Surrogate-model predictions

| compound | space group | case | functional | remark | result |
|---|---|---|---|---|---|
| monoclinic hafnium dioxide | - | pair made of an yttrium atom occupying a hafnium lattice site and a nitrogen interstitial defect | estimated HSE06 | shallow levels aren't counted | (+1/0) charge transition level above the VBM 2.21 eV |
| alpha-aluminium oxide | R-3c | pair made of a carbon atom occupying an oxygen lattice site and an iron interstitial defect | estimated HSE06 | - | Eb (C_O^{-1} + Fe_i^{0} -> (C_O-Fe_i)^{-1}, isolated defects minus complex) 1.69 eV |
| 3C-carborundum | - | pair made of a tantalum atom occupying a silicon lattice site and a zirconium atom occupying a silicon lattice site | surrogate HSE06 | - | Eb (neutral defects, isolated defects minus complex) 0.08 eV |